# Predictions of a model fitted to DFT for materials that may not exist

Calculations on the (100) surface of YbNiH3 [Pm-3m] with ML-RPBE yield an energy of hydrogen adsorption with the revised Perdew–Burke–Ernzerhof (RPBE) functional of -0.29 eV.
With ML-r²SCAN+rVV10, we obtain for In4SnS7 [Pc] a predicted band gap of 2.07 eV.
Calculations on Ir₅Mo₃ [I4̄3d, no. 220] with ML-r²SCAN yield a bulk modulus B of 342 GPa.
Calculations on Na₅TlS₄ [P2₁/m, no. 11] with ML-r²SCAN yield a shear modulus of 11.9 GPa.
Calculations on Sc₆Ti₂₀FeN₂₇ [Fm3̄m, no. 225] with ML-r²SCAN yield a bulk modulus B of 271 GPa.
Calculations on VInGe₂B₄O₁₂ [P4, no. 75] with ML-r²SCAN+U yield a shear modulus of 45.6 GPa.
Calculations on Pd(111)/single-layer h-BN with ML-r²SCAN+rVV10 with HSE06 band edges (remark: this method failed a lab check) yield a Schottky barrier Φ_n of 3.26 eV.
With ML-r²SCAN, we obtain for Ta₂MoN₅ [C2/m, no. 12] a predicted band gap of 0.00 eV.
With ML-HSEsol, we obtain for CaAl₄Te₇ [C2, no. 5] a low-frequency dielectric constant of 9.3.
With ML-r²SCAN+rVV10, we obtain for the AgMg(110)/NbC(110) interface (remark: this method failed a lab check) a W_sep of 2.74 J/m².
Calculations on Cs₃IO₅ [P4/nmm, no. 129] with ML-r²SCAN yield an effective mass of electrons of 0.68 m_0.
Calculations on Cs₂TeI₆ [P4/mnc, no. 128] with ML-HSE06 yield an ε_∞ of 5.15.